| Crystal | Space group | Theory | Effective mass of holes [m_0] |
|---|---|---|---|
| Y3Na3ZrTe8 | I-42m | ML-r2SCAN+rVV10 | 0.53 |
| CsAgMgTe2 | I-4m2 | ML-r2SCAN+rVV10 | 0.79 |
| ordered AgLaTe0.5S1.5 | C2 | ML-r2SCAN+rVV10 | 0.74 |
| KLiThAs2 | P-3m1 | ML-r²SCAN | 1.17 |
| Ag4TeO4(SO4) | C2/c | ML-r²SCAN | 3.3 |
| Ba2In4Si3S15 | P4122 | ML-r2SCAN+rVV10 | 4.6 |
| Hf3Sn2Te8 | C2/m | ML-r²SCAN | 0.36 |
| PbCrSO6 | C2 | ML-r²SCAN | 3.6 |
| SrZnPH | P4/nmm | ML-r²SCAN | 0.58 |
| CsGaPH | P3m1 | ML-r²SCAN | 0.83 |
| Zn3Cu2NiO6 | Pc | ML-r2SCAN+U | 3.04 |
| Ba4Nb2Ga2WO15 | P213 | ML-r²SCAN | 7.4 |
| TiAg7Bi14Sb7S38 | Pca21 | ML-r2SCAN+rVV10 | 2.83 |
| Sr3Mn2NbO9 | C2/m | ML-r2SCAN+U | 0.57 |
| CrBi12MoO24 | C2 | ML-r²SCAN | 7.2 |
| NaAuZnF6 | Imma | ML-r²SCAN | 2.48 |
| Ba3Cr2GaNiMoO13 | P-1 | ML-r2SCAN+U | 6.8 |
| Sr3Al3NbSi2O14 | P321 | ML-r²SCAN | 5.1 |
| C13H8Br2ClNO | P-1 | ML-r2SCAN+rVV10 | 6.7 |
| ordered Rb0.5K2.5As | P3m1 | ML-r2SCAN+rVV10 | 4.5 |
| CaLaAsTe | R3m | ML-r2SCAN+rVV10 | 0.71 |
| Rb2IrAgH6 | P-3m1 | ML-r²SCAN | 7.4 |
| Ca2CoScO6 | P21/c | ML-r2SCAN+U | 4.9 |
| C12H20Cl2RuS2 | P-1 | ML-r2SCAN+rVV10 | 21.2 |
| CsInSb4 | C2/c | ML-r2SCAN+rVV10 | 0.57 |
| Cs2KInH6 | Fm-3m | ML-r²SCAN | 1.05 |
| Na5Mn2Sn2IBr12 | C2/m | ML-r2SCAN+rVV10 | 1.41 |
| Am(SO3)F | P-62m | ML-r²SCAN | 19.6 |
| C8H8O4Zn | P-1 | ML-r2SCAN+rVV10 | 8.2 |
| La3AgSiS7 | P63 | ML-r²SCAN | 1.70 |
| FeGa2F9 | P-3m1 | ML-r2SCAN+U | 4.0 |
| Cs3Sr2NbO6 | C2/m | ML-r²SCAN | 3.3 |